Estimates, from a fitted model

ML-estimated volume per atom [Å³]:
BaLa7Mg5Ta3O24 12.9
Dy5Re2O12 [C2/m] 13.1
VOsS 14.3
Pr4S3NBr3 25
Rb8Cl5N2 33
KGaSm4O8 14.8
K3YbC3O9 14.1
NaNdEuH2O2 14.6
BaNdI5 41
ZnH6S4I2N2 17.9
K2CdTe2O6 17.3
La2V2H2S4O17 [C2/c] 12.3
SrHgC 22
Cs2W3MnO11 15.8
NaAlBr4 33
RbCrMoH3O8 13.9
CsS5TmYb2 25
W3SO8 [P-1] 14.4
CsAuSe2O8 16.6
GaHf6FCl2O3 16.4
La3SmSb3 31
Hf6CdHg4S6Br4N6 20
Mn2H20CoN2O6F8 8.8
SnH10Cl4S5 16.7